ML-r²SCAN+rVV10 with HSE06 band edges predicts that a Cu3Au(111) contact to ML MoSSe (Se side down) (remark: this method failed a lab check) has an electron barrier of 0.76 eV.
ML-HSE06 with spin–orbit coupling predicts that AlAs0.5625Sb0.4375/In0.875Al0.125P on InP(110) (remark: this method failed a lab check) has an electron barrier from the first layer into the second of -0.46 eV.
ML-r²SCAN gives amorphous Y0.79Ta0.21O1.71 (remark: a learned potential made the glass) a static dielectric constant of 19.6.
ML-r²SCAN predicts that tetragonal Y2Au4AlSi3 (space group P-4m2) has a predicted band gap of 0.00 eV.
ML-r²SCAN+rVV10 predicts that amorphous Hf43Zr37Ti20 oxide (remark: a learned potential made the glass) has a Young's modulus of 140 GPa.
ML-r²SCAN predicts that an orthorhombic Ba5Nb2Ge22N34(0 5 1) slab (space group Imm2) has an ionization energy of 3.91 eV.
ML-r²SCAN+rVV10 predicts that CuAu(101) on TiSi2(001) (C49 structure) (remark: this method failed a lab check) has a work of separation of 2.72 J/m².
ML-r²SCAN gives the (Ni_Au + Au_Ni) defect complex in cubic Ni5AuSe8 (space group F-43m) (charge: 0) an energy to exchange two nearby atoms of 0.24 eV.
ML-HSE gives orthorhombic RbK2NpO5 (space group Immm) a predicted band gap of 3.09 eV.
ML-r²SCAN gives cubic ScAu2VGe (space group I-43m) an energy of formation of -0.41 eV/atom.
an ML model of a dielectric-dependent hybrid with spin–orbit coupling predicts that a calcium stannate/Ba0.5Sr0.5TiO3 heterostructure, (001) orientation, at the in-plane lattice constant of KTaO3 (remark: this method failed a lab check) has an electron barrier from the first layer into the second of -0.52 eV.
ML-r²SCAN+rVV10 with HSE06 band edges gives a ruthenium(10-11) contact to ML hafnium disulfide (remark: this method failed a lab check) an electron barrier of 0.49 eV.
ML-r²SCAN predicts that amorphous Co0.73W0.06B0.21 (remark: a learned potential made the glass; the modulus is about 15% above a fully relaxed glass's) has a Young's modulus of 190 GPa.
ML-r²SCAN gives orthorhombic Ac2LaTl3S6O24 (space group Pbcn) a mean electron mass of 10.8 m_e.
ML-r²SCAN with HSE06 band edges gives a film of ZrCr2 on α-Ga2O3(0001) (remark: this method failed a lab check) an electron barrier of 0.20 eV.
ML-r²SCAN+rVV10 gives a rhombohedral LiYO3(10-10) slab (space group R-3) a surface energy of 0.83 J/m2.
ML-r²SCAN predicts that a cubic LiAlSn(1 1 0) slab (space group F-43m) has a work function of 3.98 eV.
ML-r²SCAN predicts that amorphous Al0.88W0.12O1.68 (remark: a learned potential made the glass) has a static dielectric constant of 9.0.
ML-r²SCAN gives a trigonal MgSc2Te4(10-10) slab (space group P-3m1) (from the bulk band edges) an ionization energy of 5.37 eV.
ML-r²SCAN with HSE06 band edges gives Ca vacancy in Ca3WO6 (space group R-3) (in the growth that favours it most) (remark: further charges may be stable) a formation energy with Fermi level in mid gap of 2.11 eV.
ML-r²SCAN with HSE06 band edges predicts that an As antisite on the Ga site in rhombohedral GaBAs2 (space group R3m) (remark: further charges may be stable) has a transition level above valence band (+1/0) of 0.66 eV.
ML-r²SCAN gives orthorhombic LiZnGaSe3 (space group C2221) (temperature: 300) a mean lattice thermal conductivity with one isotope of each element at 300 K by the Boltzmann equation in r2SCAN of 9.6 W/(m K).
ML-r²SCAN+rVV10 predicts that amorphous Ge0.3Sb0.16Te0.25Se0.29 (remark: a learned potential made the glass) has a Young's modulus of 23.9 GPa.
an ML model of a dielectric-dependent hybrid with spin–orbit coupling predicts that a β-Al1.25Ga0.75O3/β-Al0.25In0.25Ga1.5O3 heterostructure, (010) orientation, at the in-plane lattice constant of β-Al0.5Ga1.5O3 (remark: this method failed a lab check) has an electron barrier from the first layer into the second of -1.38 eV.